# Machine-learning estimates for possibly hypothetical materials (not calculations)

When Ti₈FeAg₃ (P4/mmm, #123) is calculated with ML-DFT (r2SCAN), the plasma frequency is 3.14 eV.